Task: estimate the ML-r2SCAN meta-GGA result for the barium lead vanadium oxide BaPbV2O7 (space group Cc, No. 9).
Answer: average phonon frequency 345 1/cm

Q: What does ML-r2SCAN+U give for CdNi2O4 (space group I41/a)?
A: The average phonon frequency is 362 1/cm.